Properties predicted by machine learning (not simulated directly)

We ran ML-r²SCAN on Sr<sub>4</sub>MgB<sub>3</sub>C<sub>6</sub> [Pmmm, #47] and found that its mean sound speed is 4.1 km/s.
When RbKAuBi [Pnma, #62] is calculated with ML-r2SCAN+rVV10 shifted to the HSE06 gap, the refractive index at 589 nm (along c) is 4.6.
When Li<sub>3</sub>Ga<sub>2</sub>Sb<sub>15</sub>O<sub>36</sub> [C2, #5] is calculated with ML-r²SCAN, the strongest infrared line's intensity is 3178 km/mol.
We ran ML-r²SCAN on Ti12W3Cr [P4/mmm] and found that its cohesive energy with spin-orbit coupling is 5.1 eV/atom.
We ran ML-r2SCAN with spin–orbit coupling on Y<sub>2</sub>ZnNiO<sub>6</sub> [R-3, #148] and found that its conduction spin splitting coefficient α is 0.000 eV Å.
When Ba<sub>2</sub>YGaS<sub>5</sub> [Cmc2<sub>1</sub>, #36] (at 300 K) is calculated with ML-r²SCAN, the lattice thermal conductivity in 100 nm grains is 1.8 W/(m K).
We ran ML-r²SCAN on Al<sub>17</sub>O<sub>21</sub>P<sub>3</sub> [P1, #1] and found that its elastic constant (C12) is 109 GPa.
When W<sub>9</sub>AlPd<sub>2</sub> [P4/mmm, #123] is calculated with ML-r²SCAN, the universal anisotropy index is 0.25.
We ran ML-r²SCAN on SrMg<sub>5</sub>Sn<sub>3</sub> [Cmcm, #63] and found that its resistivity times mean free path along best axis is 144 ×10⁻¹⁶ Ω m².
When V4Au2CN [P-3m1] is calculated with ML-r²SCAN, the mean sound speed is 3.3 km/s.
We ran ML-r²SCAN on Ca<sub>6</sub>La<sub>2</sub>V<sub>3</sub>Sn<sub>6</sub>Pd [Cmmm, #65] and found that its reflectance (550 nm) is 46 %.
When La2Ni4AlSi3 [P-4m2] is calculated with ML-r²SCAN, the absorption of a small sphere in water (700 to 1350 nm) is 7.7 μm²/μm³.
We ran ML-r²SCAN on La<sub>2</sub>RhAuAl<sub>4</sub> [Amm2, #38] and found that its Poisson ratio is 0.29.
When P<sub>16</sub>H<sub>13</sub>N<sub>3</sub> [P-1, #2] is calculated with ML-r2SCAN+rVV10, the distance to the next valence band is 0.02 eV.
When TiCuIrP [P4/nmm, #129] is calculated with ML-r²SCAN, the permittivity at 633 nm (ε1) is 6.
We ran ML-r²SCAN on CuCdPdO<sub>4</sub> [Imm2, #44] and found that its distance to the next valence band of its spin is 0.17 eV.
When Cs<sub>2</sub>SrF<sub>4</sub> [C2/m, #12] is calculated with ML-PBEsol+U, the strongest infrared line is 250 cm-1.
When a neutral sulfur monovacancy (v<sub>S</sub>) in CuCr<sub>4</sub>VS<sub>8</sub> [P3m1, #156] (S-rich) is calculated with ML-r2SCAN+rVV10, the change of net moment is 1.9 μB.
We ran ML-r2SCAN+U on TiFe<sub>3</sub>Sn<sub>2</sub>(AsO<sub>4</sub>)<sub>6</sub> [R3, #146] and found that its volume is 13 Å³/atom.
We ran ML-r2SCAN with HSE06 band edges on a substitutional fluorine impurity at the sulfur site (F<sub>S</sub>) in Sc<sub>2</sub>S<sub>3</sub> [C2/m, #12] (in the growth that favours it most) (remark: further charges may be stable) and found that its formation energy with Fermi level at valence band top (charge 0) is 1.0 eV.
When a neutral palladium monovacancy (V<sub>Pd</sub>) in Lu<sub>5</sub>Ir<sub>6</sub>Pd<sub>5</sub> [Cmmm, #65] is calculated with ML-r²SCAN, the change of the net moment by a vacancy is 0.00 μB.
When La<sub>8</sub>Ag<sub>4</sub>Rh<sub>3</sub>Au [P1, #1] is calculated with ML-r²SCAN, the mean interband ε2 from 800 to 2500 nm is 39.
We ran ML-HSE06 with spin–orbit coupling on AlP<sub>0.25</sub>As<sub>0.75</sub>/Mg<sub>0.875</sub>Cd<sub>0.125</sub>S (substrate: Ge(110)) and found that its predicted second layer's gap is 4.1 eV.
We ran ML-r²SCAN on SnZr<sub>3</sub>S<sub>6</sub> [P6<sub>3</sub>/mcm, #193] and found that its bulk over shear modulus is 1.6.
We ran ML-r²SCAN on Pd<sub>7</sub>CdAs<sub>2</sub> [I4/mmm, #139] and found that its lowest plasmon is 15 eV.
When ordered AuSn<sub>0.5</sub>Ge<sub>0.5</sub> [Pmmn, #59] is calculated with ML-r²SCAN, the resistivity times mean free path along worst axis is 13 ×10⁻¹⁶ Ω m².
We ran ML-r²SCAN on SrPd<sub>2</sub>Zn<sub>3</sub> [P6/mmm, #191] and found that its states at Fermi level with spin-orbit coupling is 0.40 per eV per atom.
When LaSnPt<sub>3</sub>Au<sub>3</sub> [P-6m2, #187] is calculated with ML-r²SCAN, the elastic constant (C12) is 126 GPa.
When SrAgRhSn<sub>2</sub> [I-4m2, #119] is calculated with ML-r²SCAN, the volume is 24 Å³/atom.
We ran ML-r2SCAN+rVV10 with HSE06 band edges on Mg on Cd's site in Li4CdZnS4 [P-42m] (in the growth that favours it most) (remark: further charges may be stable) and found that its formation energy with Fermi level at valence band top (charge -1) is 4.3 eV.
We ran ML-r2SCAN+rVV10 on glassy Ge<sub>18</sub>Se<sub>49</sub>Te<sub>33</sub> (remark: a learned potential made the glass) and found that its mean coordination is 2.
When YLiMnCl6 [P-31c] is calculated with ML-r2SCAN+U+rVV10 shifted to the HSE06 gap, the refractive index at 589 nm (across c) is 1.8.